Estimated by a model fitted to DFT

1. Ibam SiS2(010) on Fd-3m Ge(110): ML-estimated r2SCAN+rVV10 interface separation energy 0.21 J m⁻²
2. Pd₃Sn(100)/InGaN₂(010) [wurtzite (10-10)] junction: ML-estimated r2SCAN+rVV10 (remark: this method failed a lab check: work of separation) interface separation energy 2.45 J m⁻²
3. P4/mmm TiAl(110) on Im-3m Nb(111): ML-estimated r2SCAN+rVV10 interface separation energy 3.39 J m⁻²
4. Tl(0001)/LaMg(100) junction: ML-estimated r2SCAN+rVV10 interface separation energy 1.68 J m⁻²
5. ZrSiS(001)/RbF(100) junction: ML-estimated r2SCAN+rVV10 (remark: this method failed a lab check: work of separation) interface separation energy 0.25 J m⁻²
6. Ta₂Se(001)/Ca(111) junction: ML-estimated r2SCAN+rVV10 interface separation energy 1.36 J m⁻²
7. TiAl₃(112)/Si₂N₂O(110) junction: ML-estimated r2SCAN+rVV10 (remark: this method failed a lab check: work of separation) interface separation energy 2.17 J m⁻²
8. Pnma GdScO3(100) on Pnma CaTiO3(010): ML-estimated r2SCAN+rVV10 interface separation energy 1.74 J m⁻²